None of the values below was calculated or measured; each is a machine-learned estimate of what the named method would yield. Some random noise has been added.

Using ML-r2SCAN, we find that the segregation energy per atom (most stable interface position minus a position inside the semiconductor) for the TiRu/Si(001) interface with a single N atom replacing Si (remark: an idealized interface) is -2.3 eV.
Within ML-r2SCAN+rVV10, the work of separation for Pd(111) deposited over Zr impurities at 7.7e14 cm⁻² on RuO2(110) (rutile structure) (remark: this method has passed no lab check, and failed one on pairs that react) comes to 2.8 J/m2.
The pair dissociation energy (energy needed to split the neutral pair into isolated neutral defects) for interstitial Co and the Ta interstitial in adjacent positions in the ZnO lattice, according to ML-HSE06, is 1.99 eV.
We report the ML-HSE06 binding energy for B at an interstitial site as a nearest neighbour of the Fe-on-Si substitution in SiGe, ordered as zinc blende (the real alloy is random) (remark: all defects neutral) as about 3.4 eV.
Here the minimum segregation energy (interface minus semiconductor interior, at the most favourable site) for Al on a host lattice site at the plane of contact between Pd2Ge and Si(111) (remark: an idealized interface) is given by ML-r2SCAN as -1.4 eV.
Within ML-r2SCAN, the interfacial segregation energy for an interstitial Al atom at the LaS/Ge(001) interface (remark: an idealized interface) comes to about -2.3 eV.
With exchange and correlation described by ML-HSE06, the pair binding energy for a substitutional Fe atom paired with substitutional Pt on the Ge site at nearest-neighbour distance in germanium (remark: all defects neutral) is 0.8 eV.
Within ML-r2SCAN+rVV10, the relaxed adhesion energy (work per area to split the interface, minimized over which surface keeps the impurity) for a layer of W(110) on a substrate of Fe2P-type Pd2Si(10-11) with Cl impurities at 3.5e14 cm⁻² sandwiched between them (remark: this method has passed no lab check, and failed one on pairs that react) comes to 1.8 J/m².
The value we adopt for the ML-r2SCAN relaxed work of separation (impurity left on the energetically preferred surface) of Pd2Si(11-21) (Fe2P structure) coated with Pt(001), with 9.4 atoms/nm² of Zr at the boundary (remark: not checked against measurements) is 3.49 J/m².
Here the relaxed work of separation (impurity left on the energetically preferred surface) for an overlayer of Rh(111) on rock salt-type MgO(110) with N at a coverage of 1/4 ML at the buried interface (remark: this method failed a lab check: a work of adhesion's change between two substrates) is given by ML-r2SCAN+rVV10 as 1.6 J/m2.
The neutral-pair binding energy that ML-HSE06 assigns to a complex of one Cl atom in an interstitial position and Se substituting for Ge at nearest-neighbour separation in germanium is about 1.7 eV.
ML-HSE06 association energy (energy released on pairing, with all species neutral) for interstitial Zn directly beside N on the Ge sublattice in Ge (Fd-3m): 2.8 eV.
ML-r2SCAN+rVV10 | the Ta(110)/C54-type TiSi2(010) boundary decorated with Cl at an areal density of 10.3 nm^-2 (remark: this method has passed no lab check, and failed one on pairs that react) | interfacial work of separation (both surfaces relaxed, impurity retained by the one that binds it more strongly) | 0.27 J/m²
The ML-HSE06 value of the association energy (energy released on pairing, with all species neutral) for the nearest-neighbour pair of the Cr interstitial and an extra Co atom between lattice sites in Si2N2O is 2.7 eV.
With exchange and correlation described by ML-r2SCAN, the dopant segregation energy (best interface site relative to the semiconductor interior, negative if the interface is preferred) for a substitutional C atom at the interface of Ge(110) with an overlayer of Ni3Si (remark: an idealized interface) is -0.71 eV.
